Machine-learning estimates for possibly hypothetical materials (not calculations).

We ran ML-r²SCAN on a Va_O× center in Ga₂O₃ (space group R3m, no. 160) (O-rich) and found that its defect formation enthalpy ΔH_f is 4.52 eV.
When a neutral Te vacancy in DyYTe3 (space group R3m) (Te-rich) is calculated with ML-r2SCAN+rVV10, the defect formation enthalpy ΔH_f is 3.78 eV.
When a neutral Ni vacancy in Sr2NiMoO6 (space group I4/m) (Ni-rich) is calculated with ML-r2SCAN+U, the defect formation enthalpy ΔH_f is 4.61 eV.
We ran ML-r²SCAN on a Va_Co× center in Ti₃Co (space group Pm3̄n, no. 223) (Co-rich) and found that its defect formation enthalpy ΔH_f is 2.73 eV.
We ran ML-r²SCAN on a Va_Al× center in Ti₃NiAl₂Te (space group Fd3̄m, no. 227) (Al-rich) and found that its defect formation enthalpy ΔH_f is 2.92 eV.
When a Va_Nb× center in LiNb₃O₈ (space group P2₁/c, no. 14) (Nb-rich) is calculated with ML-r²SCAN, the defect formation enthalpy ΔH_f is 13.60 eV.
We ran ML-r²SCAN on a Va_Ti× center in TiMnSi₂ (space group Pbam, no. 55) (Ti-rich) and found that its defect formation enthalpy ΔH_f is 3.27 eV.
When a Va_Rh× center in RhAg₃Fe₁₂ (space group P4/mmm, no. 123) (Rh-rich) is calculated with ML-r²SCAN, the defect formation enthalpy ΔH_f is 2.04 eV.
When a neutral Sb vacancy in AgSbO3 (space group R-3) (Sb-rich) is calculated with ML-r²SCAN, the defect formation enthalpy ΔH_f is 8.97 eV.
When a Va_S× center in Mn₂IrS₄ (space group P4₁22, no. 91) (S-rich) is calculated with ML-HSE, the defect formation enthalpy ΔH_f is 2.61 eV.
When a Va_O× center in Ag₄(SeO₄)U (space group P2₁, no. 4) (O-rich) is calculated with ML-r²SCAN, the defect formation enthalpy ΔH_f is 2.93 eV.
When a Va_Zn× center in Mo₂Au₉Zn (space group P4/mmm, no. 123) (Zn-rich) is calculated with ML-r²SCAN, the defect formation enthalpy ΔH_f is 0.82 eV.
We ran ML-HSE on a neutral O vacancy in Ta2Zr2O7 (space group C2/m) (O-rich) and found that its defect formation enthalpy ΔH_f is 5.63 eV.
We ran ML-r²SCAN on a Va_C× center in Ti₂Mo₂C₃ (space group C2/m, no. 12) (C-rich) and found that its defect formation enthalpy ΔH_f is 1.28 eV.
We ran ML-r²SCAN on a Va_Al× center in ordered Sc₀.₁₂₅Al₀.₈₇₅N (space group Cm, no. 8) (Al-rich) and found that its defect formation enthalpy ΔH_f is 9.16 eV.
When a Va_Se× center in BaZnSe₂ (space group P4₂/m, no. 84) (Se-rich) is calculated with ML-HSE06+D3, the defect formation enthalpy ΔH_f is 3.22 eV.
We ran ML-r²SCAN on a Va_Si× center in BaSi₂ (space group P2₁/m, no. 11) (Si-rich) and found that its defect formation enthalpy ΔH_f is 0.94 eV.
We ran ML-r²SCAN on a Va_Y× center in Ca₃Y₂Cu₂PtO₁₀ (space group Pm, no. 6) (Y-rich) and found that its defect formation enthalpy ΔH_f is 10.93 eV.
When a Va_P× center in ScP₂ (space group P2₁/c, no. 14) (P-rich) is calculated with ML-r²SCAN, the defect formation enthalpy ΔH_f is 1.51 eV.
We ran ML-r²SCAN on a neutral S vacancy in Sc2AsS (space group P63/mmc) (S-rich) and found that its defect formation enthalpy ΔH_f is 4.96 eV.
When a neutral O vacancy in Ca4Mo3O12 (space group Pnma) (O-rich) is calculated with ML-r2SCAN+U, the defect formation enthalpy ΔH_f is 4.44 eV.
We ran ML-r²SCAN on a Va_Sb× center in HfTiCSb (space group P6̄m2, no. 187) (Sb-rich) and found that its defect formation enthalpy ΔH_f is 0.91 eV.
When a Va_Si× center in Ag₄HgSi₂S₇ (space group Cc, no. 9) (Si-rich) is calculated with ML-r²SCAN, the defect formation enthalpy ΔH_f is 3.47 eV.
When a Va_Ga× center in Sc₈Ga₂Ge (space group P4₂/m, no. 84) (Ga-rich) is calculated with ML-r²SCAN, the defect formation enthalpy ΔH_f is 3.21 eV.